At the ML-r2SCAN level, Si in dilute solid solution in Ti (space group P6$_{3}$/mmc) shows a solution energy E$_{sol}$ (elemental solute reference) of -1.4 eV.

According to ML-r2SCAN, Se in dilute solid solution in Ru (space group P6$_{3}$/mmc) has a solution energy E$_{sol}$ (elemental solute reference) of 1.9 eV.